Formula  Space group  Case  Functional  Remark  (0/+) charge transition level above the VBM [eV]
GaAl₇V₂₄O₇₂  P1̄  oxygen vacancy  ML-r2SCAN with HSE06 band edges  further charges may be stable  3.72
Be₂B₂O₅  Cm  samarium atom occupying a beryllium lattice site  ML-HSE  further charges may be stable; 4f levels left out  6.42
LaGdO₃  I4/mcm  titanium atom occupying a lanthanum lattice site  ML-r2SCAN with HSE06 band edges  further charges may be stable  3.60
BaWON2  P1  N vacancy  ML-r2SCAN with HSE06 band edges  further charges may be stable  1.48
Ba₃Ga₂O₆  I4/mmm  antisite gallium on the barium sublattice  ML-DD-RSH-CAM  further charges may be stable  3.48
ordered In₀.₂₅Al₀.₇₅P  P4̄3m  native phosphorus interstitial  ML-r2SCAN with HSE06 band edges  further charges may be stable  1.28
ordered InAs₀.₂₅P₀.₇₅  P4̄3m  oxygen atom occupying a phosphorus lattice site  ML-r2SCAN+rVV10 with HSE06 band edges  further charges may be stable  1.02
SrIn₂O₄  Fd3̄m  native indium interstitial  ML-r2SCAN with HSE06 band edges  further charges may be stable  3.25
Cd₂HgSe₃  F4̄3m  hydrogen interstitial  ML-HSE  further charges may be stable  0.85
Sr₃GaN₃  P6₃/m  oxygen atom occupying a nitrogen lattice site  ML-r2SCAN with HSE06 band edges  further charges may be stable  1.40
YNbO₄  C2/c  hydrogen atom occupying an oxygen lattice site  ML-HSE  further charges may be stable  4.01
wurtzite-stannite Cu₂ZnSnSe₄  -  antisite tin on the copper sublattice  ML-r2SCAN with HSE06 band edges  further charges may be stable  0.74
SrGa₂S₄  P2₁/c  native strontium interstitial  ML-r2SCAN with HSE06 band edges  further charges may be stable  3.23
Mg5Se4S  Immm  N on Se's site  ML-r2SCAN with HSE06 band edges  further charges may be stable  0.11
MgSe  Fm3̄m  titanium atom occupying a magnesium lattice site  ML-r2SCAN with HSE06 band edges  further charges may be stable  1.42
In₂TeO₆  P321  tin atom occupying an indium lattice site  ML-HSE  further charges may be stable  3.07